Estimated by a model fitted to DFT

Compound & Symmetry & System & Theory & Result \\
\hline
wurtzite GaN & - & interstitial nitrogen beside an extra, interstitial beryllium atom & ML-estimated HSE06 & binding energy (positive if they attract) (Be_i(+2) + N_i(0) → Be_i–N_i(+2)) 1.01 eV \\
beta-Si3N4 & - & Mg_Si-Mn_Si pair & estimated HSE06 & binding energy of the complex formed via Mg_Si(-2) + Mn_Si(-2) → Mg_Si–Mn_Si(-4) -2.03 eV \\
alpha-quartz SiO2 & P3221 & B on the Si sublattice paired with Hf on the Si sublattice at nearest-neighbour distance & surrogate HSE06 & association energy for B_Si(0) + Hf_Si(0) → B_Si–Hf_Si(0) 0.52 eV \\
Si2N2O & Cmc21 & complex of I replacing a N atom and P in place of one N atom & surrogate HSE06 & stabilization energy of the pair in I_N(+2) + P_N(0) → I_N–P_N(+2) 0.32 eV \\
bulk hexagonal BN & - & substitutional Lu on the B sublattice paired with Mg replacing a B atom & ML-estimated HSE06 & complex binding energy, Lu_B(0) + Mg_B(0) → Lu_B–Mg_B(0) 1.25 eV \\
zinc-blende GaAs & - & Se substituting for As and interstitial Cr on neighbouring sites & estimated HSE06 & binding energy (positive if they attract) (between neutral defects) 0.22 eV \\
polar orthorhombic HfO2 & - & substitutional iron on the hafnium sublattice next to lithium substituting for hafnium & estimated HSE06 & binding energy associated with Fe_Hf(+1) + Li_Hf(0) → Fe_Hf–Li_Hf(+1) 0.59 eV \\
zinc-blende InP & - & Ga_P-Si_In complex & estimated HSE06 & binding energy (positive if they attract) (Ga_P(-2) + Si_In(+1) → Ga_P–Si_In(-1)) 1 eV \\
bixbyite In2O3 & - & N on the O site paired with a Ti_In substitution & estimated HSE06 & binding energy (positive if they attract) (Fermi level at mid-gap) -0.02 eV \\
wurtzite BeO & P63mc & B at a Be site paired with Nb substituting for Be & ML-estimated HSE06 & energy gain upon B_Be(-2) + Nb_Be(-1) → B_Be–Nb_Be(-3) 2.38 eV \\
zinc-blende BAs & - & first-neighbour pair formed by substitutional Al on the B site and Re on the B sublattice & ML-estimated HSE06 & complex binding energy, Al_B(0) + Re_B(+1) → Al_B–Re_B(+1) 0.13 eV \\
Ge-I & - & Ti_Ge substitutional defect directly beside the Ge vacancy & ML-estimated HSE06 & binding energy (attraction positive) for Ti_Ge(0) + v_Ge(0) → Ti_Ge–v_Ge(0) 0.82 eV \\
β-Ga2O3 & C2/m & Li on Ga's site next to a vacancy of Ga & estimated HSE06 & pair binding energy (Li_Ga(-2) + v_Ga(-2) → Li_Ga–v_Ga(-4)) -0.81 eV \\
alpha-Al2O3 & R-3c & C at an O site next to an extra, interstitial Na atom & ML-HSE06 & binding energy of the pair in charge state +1 0.4 eV \\
crystalline InGaZnO4, with Ga and Zn ordered in rows & - & complex of substitutional As on the In sublattice and interstitial Na & ML-HSE06 & neutral binding energy 0.3 eV \\
rutile SnO2 & P42/mnm & Y on Sn's site next to Zn on Sn's site & surrogate HSE06 & binding energy of the neutral pair 1.28 eV \\
rutile GeO2 & - & calcium atom occupying a germanium site paired with a potassium atom at an interstitial site & estimated HSE06 & binding energy (positive if they attract) (Ca_Ge(0) + K_i(+1) → Ca_Ge–K_i(+1)) 0.57 eV \\
HfZrO4 & Pc & complex of a Re atom occupying a Hf site and Ta substituting for Hf, an ordered alloy & estimated HSE06 & neutral complex dissociation energy 0.43 eV \\
4H-SiC & - & O on Si's site next to interstitial Li & estimated HSE06 & energy lowering upon pairing, O_Si(0) + Li_i(+1) → O_Si–Li_i(+1) 1.46 eV \\
2H-WS2 & P63/mmc & Ga on W's site next to Re on W's site & surrogate HSE06 & binding energy at E_F = the conduction band's bottom 0.89 eV \\
wurtzite AlN & P63mc & complex of the Na interstitial and Sc occupying one Al site at nearest-neighbour separation & ML-estimated HSE06 & binding energy for E_F pinned at mid-gap 0.17 eV \\
zinc-blende GaP & - & interstitial F atom in the first coordination shell of a single Co interstitial & ML-predicted HSE06 & binding energy of the pair in charge state 0 0.74 eV \\
diamond cubic silicon & - & defect pair of a substitutional vanadium atom and a Cr interstitial & surrogate DFT-HSE06 & E$_{bind}$ (positive = bound) for (vanadium$_{\mathrm{Si}}$–Cr$_{\mathrm{i}}$)$^{0}$ formed from vanadium$_{\mathrm{Si}}^{-1}$ + Cr$_{\mathrm{i}}^{+1}$ 1.21 eV \\
cuprite Cu2O & - & C on O's site next to Cd on Cu's site & ML-HSE06 & binding energy at E_F = the valence band's top 0.5 eV \\